ML-r2SCAN gives rhombohedral Ta$_{2}$AgSi$_{4}$ (R$\bar{3}$m, No. 166) a density of states at the Fermi energy of 0.287 per eV per atom. ML-r2SCAN gives BaPd3Cu2 (P6/mmm) a density of states at the Fermi energy of 0.316 per eV per atom. ML-r2SCAN+rVV10 predicts that La4BiAs2P (P2/m) has a density of states at the Fermi energy of 0.0551 per eV per atom. ML-r2SCAN predicts that orthorhombic Ti$_{5}$VTe$_{10}$ (Immm, No. 71) has a density of states at the Fermi energy of 0.414 per eV per atom. ML-r2SCAN gives EuPt2Au10 (Fmmm) a density of states at the Fermi energy of 0.379 per eV per atom. ML-r2SCAN+rVV10 predicts that Sr6RhSb2 (P-62m) has a density of states at the Fermi energy of 0.310 per eV per atom. ML-r2SCAN predicts that monoclinic Ti$_{21}$Fe$_{3}$Si$_{32}$Te$_{2}$Au$_{14}$ (C2/m, No. 12) has a density of states at the Fermi energy of 0.396 per eV per atom. ML-r2SCAN gives orthorhombic ordered Zr$_{3}$Al$_{0.25}$In$_{0.75}$ (Pmmm, No. 47) a density of states at the Fermi energy of 0.88 per eV per atom.